Estimates from a network trained on simulations for materials that may not exist (not first-principles results)

ML-r2SCAN run on BaCu2Nb2S8 in #148, T/K = 300 finished: κ_lat = 0.91 W/m-K